compound  method  remark  n-type Schottky barrier height [eV]
I41md TaAs(103) on R3m InGaZnO4(11-20)  ML-r2SCAN+rVV10 with HSE06 band edges  this method failed a lab check  0.10
Pm-3m LaZn(110)/P-3m1 CaMg2As2(0001)  ML-r2SCAN+rVV10 with HSE06 band edges  this method failed a lab check  0.59